Estimates for ideal, clean interfaces

a cubic RbCl (100)/trigonal Rb2PtC2 (10-10) stack was studied in estimated r²SCAN+rVV10, where its work of separation per unit area equals 0.18 J/m2.
a cubic TiIr3 (100)/hexagonal Pt2Ge (10-10) stack was studied in estimated r²SCAN+rVV10, where its work of separation per unit area equals 4.92 J/m2.
a β-Ta2N (0001)/cubic InSb (100) stack was studied in estimated r²SCAN+rVV10 (remark: this method failed a lab check: work of separation), where its work of separation per unit area equals 2.75 J/m2.
a cubic ScPt (111)/rutile IrO2 (101) stack was studied in estimated r²SCAN+rVV10, where its work of separation per unit area equals 4.51 J/m2.
a TaN (10-10) [P-62m]/tetragonal Ta2B (101) stack was studied in estimated r²SCAN+rVV10, where its work of separation per unit area equals 5.27 J/m2.
Within estimated r²SCAN+rVV10, a rhombohedral LiPb (11-20)/tetragonal Pd4S (100) stack is found to have a work of separation per unit area of 2.41 J/m2.
Within estimated r²SCAN+rVV10, P4/mmm CoPt(101) on Fm-3m Rb2SnCl6(111) (remark: this method failed a lab check: work of separation) is found to have a work of separation per unit area of 0.54 J/m2.
a rock-salt PaN (100)/cubic KCl (100) stack was studied in estimated r²SCAN+rVV10 (remark: this method failed a lab check: work of separation), where its work of separation per unit area equals 0.38 J/m2.
a cubic MgAu (110)/rhombohedral Ni3C (11-23) stack was studied in estimated r²SCAN+rVV10, where its work of separation per unit area equals 2.85 J/m2.
a hexagonal Hf2S (0001)/rock-salt TbN (100) stack was studied in estimated r²SCAN+rVV10 (remark: this method failed a lab check: work of separation), where its work of separation per unit area equals 3.18 J/m2.
I-42d CuGaSe2(101) on Pnma BaI2(001) was studied in estimated r²SCAN+rVV10, where its work of separation per unit area equals 0.31 J/m2.
a CdSb-type ZnAs (010)/orthorhombic AlGaN2 (100) [wurtzite (11-20)] stack was studied in estimated r²SCAN+rVV10, where its work of separation per unit area equals 1.15 J/m2.
a cubic YbHg (111)/CaCu5-type YCo5 (11-21) stack was studied in estimated r²SCAN+rVV10, where its work of separation per unit area equals 2.67 J/m2.
P63/mmc Ru2B3(10-12) on P42/mnm MgF2(100) was studied in estimated r²SCAN+rVV10 (remark: this method failed a lab check: work of separation), where its work of separation per unit area equals 0.75 J/m2.
a WC-type ZrTe (10-10)/tetragonal V3B2 (201) stack was studied in estimated r²SCAN+rVV10, where its work of separation per unit area equals 1.54 J/m2.
Within estimated r²SCAN+rVV10, a hexagonal MnAs (10-10)/orthorhombic FeB (110) stack is found to have a work of separation per unit area of 2.14 J/m2.
Within estimated r²SCAN+rVV10, a cubic NiAl (111)/orthorhombic ZrSi (001) stack is found to have a work of separation per unit area of 3.67 J/m2.
Within estimated r²SCAN+rVV10, Pnma PtGe(101) on Fm-3m Co2FeAl(110) is found to have a work of separation per unit area of 3.24 J/m2.
Within estimated r²SCAN+rVV10, a hexagonal TaSi2 (10-10)/cubic CdTe (110) stack (remark: this method failed a lab check: work of separation) is found to have a work of separation per unit area of 1.42 J/m2.
Within estimated r²SCAN+rVV10, a rhombohedral LiPb (10-11)/antiperovskite K3OI (100) stack (remark: this method failed a lab check: work of separation) is found to have a work of separation per unit area of 0.96 J/m2.
Within estimated r²SCAN+rVV10, Fm-3m Rb2TeCl6(110) on Fm-3m K2SnCl6(110) is found to have a work of separation per unit area of 0.32 J/m2.
Within estimated r²SCAN+rVV10, TiAl (101) bonded to Sn-ended CaSnO3 (010) (remark: this method failed a lab check: a work of adhesion's change between two substrates) is found to have an interface separation energy of 3.62 J/m2.
a tetragonal InGaAs2 (100) [zincblende (110)]/tetragonal BaSrTi2O6 (110) [perovskite (100)] stack was studied in estimated r²SCAN+rVV10, where its work of separation per unit area equals 0.69 J/m2.
a cubic BP (110)/orthorhombic RuSb2 (010) stack was studied in estimated r²SCAN+rVV10, where its work of separation per unit area equals 1.48 J/m2.